Estimates from a network trained on simulations for real and hypothetical materials

[ML-r²SCAN] In3O3(AsO4) [R3m]: maximum polar LO phonon wavenumber = 906 cm⁻¹
[ML-r²SCAN] SrAl4O7 (strontium aluminum oxide) [Pmn2_1]: maximum polar LO phonon wavenumber = 982 cm⁻¹
[ML-r²SCAN] Ra6Mg7F26 [Immm]: maximum polar LO phonon wavenumber = 574 cm⁻¹
[ML-r2SCAN+U and HSE06] Ba2CrNbO6 (barium chromium niobium oxide) [P2_1/c]: maximum polar LO phonon wavenumber = 758 cm⁻¹
[ML-r²SCAN] ZnB4O7 [Pmn2_1]: maximum polar LO phonon wavenumber = 1345 cm⁻¹
[ML-r²SCAN] Na2UTeO7 [Ama2]: maximum polar LO phonon wavenumber = 865 cm⁻¹
[ML-r2SCAN and HSE06] Ca5V3O13 (calcium vanadium oxide) [P4_2/mbc]: maximum polar LO phonon wavenumber = 960 cm⁻¹
[ML-r2SCAN+U and HSE06] NdMn7V4PbO20 [Pmn2_1]: maximum polar LO phonon wavenumber = 884 cm⁻¹
[ML-r²SCAN] Y3ONTe2 [C2/m]: maximum polar LO phonon wavenumber = 639 cm⁻¹
[ML-r²SCAN] Sn6TaOF15 [Cc]: maximum polar LO phonon wavenumber = 741 cm⁻¹
[ML-r2SCAN+U and HSE06] CaCo2F6 (calcium cobalt fluoride) [P-31m]: maximum polar LO phonon wavenumber = 505 cm⁻¹
[ML-r2SCAN and HSE06] CaCoN3 (calcium cobalt nitride) [C2/m]: maximum polar LO phonon wavenumber = 1972 cm⁻¹
[ML-r²SCAN] SrMgO2 (strontium magnesium oxide) [P3_121]: maximum polar LO phonon wavenumber = 710 cm⁻¹
[ML-r2SCAN+rVV10 and r2SCAN] Na3YbCl6 (sodium ytterbium chloride) [R3]: maximum polar LO phonon wavenumber = 287 cm⁻¹
[ML-r2SCAN+rVV10 and r2SCAN] Na8Ga7BTe7SeS8 [P1]: maximum polar LO phonon wavenumber = 604 cm⁻¹
[ML-r²SCAN] Mg10ZnNiO12 (magnesium zinc nickel oxide) [C2/m]: maximum polar LO phonon wavenumber = 692 cm⁻¹
[ML-r2SCAN+U and HSE06] CdAg2MnV2O8 [P-3]: maximum polar LO phonon wavenumber = 915 cm⁻¹
[ML-r²SCAN] PbCrO4 (lead chromium oxide) [P2_1/c]: maximum polar LO phonon wavenumber = 975 cm⁻¹
[ML-r²SCAN] RbSiF5 [C2/c]: maximum polar LO phonon wavenumber = 897 cm⁻¹
[ML-r²SCAN] Mg3Sc4Pt9O24 [P-1]: maximum polar LO phonon wavenumber = 751 cm⁻¹
[ML-r²SCAN] BaCdHf7O16 [R3]: maximum polar LO phonon wavenumber = 749 cm⁻¹
[ML-r2SCAN+U and PBEsol+U] Ba3CoLu2O9 (barium cobalt lutetium oxide) [P1]: maximum polar LO phonon wavenumber = 701 cm⁻¹
[ML-r2SCAN+U and HSE06] Al2OF5 [P1]: maximum polar LO phonon wavenumber = 1019 cm⁻¹
[ML-r²SCAN] Pb2LuTaO6 (lead lutetium tantalum oxide) [P2_1/c]: maximum polar LO phonon wavenumber = 725 cm⁻¹
[ML-r2SCAN+rVV10 and r2SCAN] Zn2In2Ga2SiTe4Se7 [R-3]: maximum polar LO phonon wavenumber = 426 cm⁻¹
[ML-r2SCAN+rVV10 and r2SCAN] Pt2GeSe6 [C2/m]: maximum polar LO phonon wavenumber = 251 cm⁻¹
[ML-r2SCAN+U and HSE06] Ni2Nb2O7 (nickel niobium oxide) [P2_1/c]: maximum polar LO phonon wavenumber = 914 cm⁻¹
[ML-r²SCAN] Ge3Ir2Se3 [R-3]: maximum polar LO phonon wavenumber = 282 cm⁻¹
[ML-r2SCAN and r2SCAN+rVV10] SnH (tin hydride) [Fmm2]: maximum polar LO phonon wavenumber = 1993 cm⁻¹
[ML-r²SCAN] NiHfO3 (nickel hafnium oxide) [R-3]: maximum polar LO phonon wavenumber = 688 cm⁻¹
[ML-r²SCAN] CsY4Se4O6 [I4/m]: maximum polar LO phonon wavenumber = 629 cm⁻¹
[ML-r2SCAN+rVV10 and r2SCAN] W2Se3S [R-3]: maximum polar LO phonon wavenumber = 406 cm⁻¹